Machine-learning estimates for possibly hypothetical materials (not calculations).

compound & symmetry & system & theory & remark & result \\
\hline
amorphous tellurium tantalum oxide (Ta/(Te+Ta) = 0.35) & - & - & ML-r²SCAN+rVV10 & a learned potential made the glass & Young modulus 60 GPa \\
trigonal Mn$_2$Ge (manganese germanide) & P$\bar{3}$m1, no. 164 & (01$\bar{1}$2) face & ML-DFT-r2SCAN & - & E$_{vac}$ − E$_F$ 4.30 eV \\
tetragonal NdMoGe (neodymium molybdenum germanide) & I4$_1$md, no. 109 & - & ML-DFT-HSE06 & 4f levels left out & estimated band gap 0.00 eV \\
orthorhombic germanium selenide (001) deposited on tetragonal strontium disulfide (001), fit 2 & - & - & ML-r²SCAN+rVV10 & this method failed a lab check & ideal work of separation 0.54 J/m² \\
monoclinic KAgZrTe$_3$ (potassium silver zirconium telluride) & P2$_1$/m, no. 11 & - & ML-DFT-r2SCAN & - & G-modulus 13.0 GPa \\
monoclinic SnHgAg2Te3S & Cm, no. 8 & vacant silver site & ML-r²SCAN+rVV10 with HSE06 band edges & further charges may be stable & (0/−) level relative to the valence band maximum 0.03 eV \\
K3Li2Zn3Ti4O12 & P-1 & - & ML-r²SCAN+U & without LO-TO splitting & highest optical phonon frequency at Γ 726 cm-1 \\
monoclinic Mg$_2$Ge$_2$As$_3$Ag & C2, no. 5 & - & ML-DD-RSH-CAM with spin-orbit coupling & - & estimated band gap 0.92 eV \\
monoclinic Ba$_8$Sn$_2$Sb (barium tin antimonide) & C2/m, no. 12 & - & ML-DFT-r2SCAN & - & plasma frequency 1.21 eV \\
Cd3Zn5Br16 & P2/m & - & ML-r²SCAN+rVV10 & - & conduction-band effective mass 0.35 m_e \\
amorphous Ga-Se (45 at.% Se, balance Ga) & - & - & ML-r²SCAN+rVV10 & a learned potential made the glass & formation energy -0.46 eV per atom \\
potassium niobate/Ba$_{0.5}$Sr$_{0.5}$Zr$_{0.25}$Ti$_{0.75}$O$_3$ heterojunction, pseudomorphic on SrTiO$_3$(001) & - & - & an ML model of a dielectric-dependent hybrid with spin–orbit coupling & this method failed a lab check & CBO (Ba$_{0.5}$Sr$_{0.5}$Zr$_{0.25}$Ti$_{0.75}$O$_3$ relative to KNbO$_3$) 0.68 eV \\
Nb$_6$C$_5$/cadmium sulfide (000$\bar{1}$) & - & - & ML-r²SCAN with HSE06 band edges & this method failed a lab check & n-type barrier height 0.27 eV \\
P4/mmm TiAl(001) on R-3m RbDyO2(10-11), fit 3 & - & - & ML-r²SCAN+rVV10 with HSE06 band edges & this method failed a lab check; 4f levels left out & n-type barrier height 0.91 eV \\
amorphous Ge34Sb12As46S8 & - & - & an ML model of a learned potential & - & density 4.90 g/cc \\
HfCo2 on AlN(000-1) & - & - & ML-r²SCAN with HSE06 band edges & this method failed a lab check & n-type barrier height 2.11 eV \\
stack with a mixed oxide of silver (75%) and calcium (25%) between amorphous SiO$_2$ and amorphous HfO$_2$ & - & - & ML-DFT-r2SCAN & a learned potential made the glass; this method failed a lab check; the HfO2 is largely crystalline & ΔVt -0.977 V \\
trigonal CrSc$_2$F$_9$ (chromium scandium fluoride) & P$\bar{3}$m1, no. 164 & (0001) face, from the bulk band edges & ML-r²SCAN+U & - & E$_{vac}$ − E$_{VBM}$ 9.70 eV \\
In$_{0.1875}$Al$_{0.25}$Ga$_{0.5625}$As/AlAsP (37.5% P) heterojunction, pseudomorphic on GaAs(001) & - & - & ML-HSE06 with spin–orbit coupling & this method failed a lab check & CBO (AlAs$_{0.625}$P$_{0.375}$ relative to In$_{0.1875}$Al$_{0.25}$Ga$_{0.5625}$As) -0.15 eV \\
tetragonal NpAsS & P4/nmm, no. 129 & - & ML-DFT-r2SCAN & - & estimated band gap 0.00 eV \\
crystalline Au3Zr on amorphous HfSiO4 with 7 O/nm² between them & - & - & ML-DFT-r2SCAN & a learned potential made the glass; this method failed a lab check & effective work function 5.29 eV \\
In0.8125Ga0.1875As/Al0.25Ga0.75Sb on InAs(001) & - & - & ML-HSE06 with spin–orbit coupling & this method failed a lab check & CBO (Al$_{0.25}$Ga$_{0.75}$Sb relative to In$_{0.8125}$Ga$_{0.1875}$As) 1.11 eV \\
Cs3La3ZrSe4S4 & C2221 & - & ML-r²SCAN+rVV10 & - & effective mass (holes) 1.28 m_e \\
monoclinic Na$_2$MgSn$_2$Se$_6$ (sodium magnesium tin selenide) & C2/m, no. 12 & Sn-on-Na antisite defect (Sn$_{Na}$) & ML-DFT-HSE06 & further charges may be stable & (+/0) level relative to the valence band maximum 1.53 eV \\